1. ordered CdTe0.75S0.25 (Pmm2), neutral V(S), S-rich growth conditions: ML-r²SCAN+rVV10 change in net magnetic moment 0.00 μ_B
2. LaHfAs2 (R-3m): ML-r²SCAN incompressibility K 98 GPa
3. Li4Zn3Pt (R-3m): ML-r²SCAN reflectivity at 650 nm 84.0 %
4. NaMg2GaTe4 (Pnma): ML-r²SCAN hole polaron binding energy 41 meV
5. Fr4K6Sn3Br3Cl19 (Fm-3m), (110) surface: ML-r²SCAN+rVV10 tensile surface stress τ averaged over in-plane directions 0.00 N/m
6. AgPrO2 (R-3m): ML-r²SCAN+rVV10 vibrational contribution to the free energy at 200 K 24.7 meV atom⁻¹
7. CsRe8Te8Se8Cl31 (P1): ML-HSE06+D3 volume 26.8 Å^3/atom
8. CsGaTeSe (C2/c): ML-r²SCAN with spin–orbit coupling energy separation of the spin-split valence bands 0.00 meV
9. BaPt2P2 (R-3m): ML-r²SCAN+rVV10 E_coh with spin-orbit coupling 5.00 eV per atom
10. NaCoC4O8 (Cmcm): ML-r²SCAN with spin–orbit coupling conduction-electron spin splitting 0.0 meV
11. Ge5Mo4Fe (P4/mmm): ML-r²SCAN magnitude of the spin polarisation of the Fermi-level density of states 0.2 %
12. iron-zirconium-boron metallic glass (69 at.% Fe, 11 at.% Zr and 20 at.% B): ML-r²SCAN (remark: a learned potential made the glass) average bond distance 2.546 Å